Compound; Symmetry; Case; Theory; Result
Fr2S4W (100); Pnma; -; ML-r²SCAN+rVV10; predicted gap at face 2.37 eV
AlF17K2Rb2Rh2; P2_1/m; -; ML-r²SCAN+SOC; valence spin splitting coefficient α 0.0000 eV Å
Al2GeN4Zn; I-42m; temp. 300 K; ML-DFT (r2SCAN); lattice thermal conductivity in 100 nm grains 24.4 W/(m K)
ordered Rb0.5K0.5NaSe; P4mm; -; ML-r²SCAN+rVV10; highest longitudinal phonon frequency at gamma 218 cm-1